Approximate values from a learned model:

[ML-r2SCAN] W3Se2S14 (P1, no. 1), T = 300 K: 50% thermal conductivity accumulation frequency = 29.4 cm^-1
[ML-r2SCAN] NaMnScO3 (R3m), at 300 K: 50% thermal conductivity accumulation frequency = 100 cm^-1
[ML-r2SCAN] WHf6O6N6 (R-3, no. 148), T = 300 K: 50% thermal conductivity accumulation frequency = 56.3 cm^-1
[ML-r2SCAN] K2V2GaTe2CO13 (Pm), at 300 K: 50% thermal conductivity accumulation frequency = 46.2 cm^-1
[ML-r2SCAN+U] Mn2ZnF6 (P4_2/mnm, no. 136), T = 300 K: 50% thermal conductivity accumulation frequency = 71.8 cm^-1
[ML-r2SCAN] Hf3Ba3Si2O13 (P-62m, no. 189), T = 300 K: 50% thermal conductivity accumulation frequency = 51.5 cm^-1
[ML-r2SCAN+rVV10] PdSe2 (palladium diselenide) (Pbca, no. 61), T = 300 K: 50% thermal conductivity accumulation frequency = 50.2 cm^-1
[ML-r2SCAN+rVV10] CaRaS2 (R-3m, no. 166), T = 300 K: 50% thermal conductivity accumulation frequency = 42.3 cm^-1
[ML-r2SCAN+U] RhFeNiO4 (P4_122, no. 91), T = 300 K: 50% thermal conductivity accumulation frequency = 71.3 cm^-1
[ML-r2SCAN] Nd2SrO4 (C2/m), at 300 K: 50% thermal conductivity accumulation frequency = 54.3 cm^-1
[ML-r2SCAN+U] NiCa2TeO6 (P2_1/c, no. 14), T = 300 K: 50% thermal conductivity accumulation frequency = 75.6 cm^-1
[ML-r2SCAN+U] MnV2SeO7 (P-1), at 300 K: 50% thermal conductivity accumulation frequency = 50.5 cm^-1
[ML-r2SCAN] Sc4CrAgS8 (R3m, no. 160), T = 300 K: 50% thermal conductivity accumulation frequency = 40.2 cm^-1
[ML-r2SCAN] BaGeOS2 (P2_12_12_1, no. 19), T = 300 K: 50% thermal conductivity accumulation frequency = 33.0 cm^-1
[ML-r2SCAN+rVV10] Be3Te2O (Cc, no. 9), T = 300 K: 50% thermal conductivity accumulation frequency = 57.5 cm^-1
[ML-r2SCAN+U] Fe2VMnTi3S6O4 (P-1, no. 2), T = 300 K: 50% thermal conductivity accumulation frequency = 56.0 cm^-1
[ML-r2SCAN+rVV10] MgCaBaSbP (Cmc2_1, no. 36), T = 300 K: 50% thermal conductivity accumulation frequency = 40.9 cm^-1
[ML-r2SCAN] CoZnSe2O6 (C2/m, no. 12), T = 300 K: 50% thermal conductivity accumulation frequency = 50.8 cm^-1
[ML-r2SCAN+rVV10] Cs3Ba2Y3CdTe9 (P21), at 300 K: 50% thermal conductivity accumulation frequency = 23.9 cm^-1
[ML-r2SCAN+U] Mg5Na2Si4O14 (P-1, no. 2), T = 300 K: 50% thermal conductivity accumulation frequency = 77.8 cm^-1
[ML-r2SCAN+rVV10] AuY3GeS7 (P6_3, no. 173), T = 300 K: 50% thermal conductivity accumulation frequency = 38.0 cm^-1
[ML-r2SCAN+rVV10] Bi2CBr2 (R-3m, no. 166), T = 300 K: 50% thermal conductivity accumulation frequency = 39.3 cm^-1
[ML-r2SCAN+U] ZnCaO2 (Pmmn, no. 59), T = 300 K: 50% thermal conductivity accumulation frequency = 89.4 cm^-1
[ML-r2SCAN+rVV10] GaYTl2Cl6 (R-3, no. 148), T = 300 K: 50% thermal conductivity accumulation frequency = 35.5 cm^-1